Machine-learning estimates

When La2CoAu (R-3m, #166) is calculated with ML-DFT-r2SCAN, the magnetic moment is 0.00 μB/atom.
When fcc palladium(100) on a rock-salt cadmium oxide (100) substrate, coincidence cell 2 is calculated with ML-r2SCAN+rVV10, the interface dipole (ID) is 1.1 eV.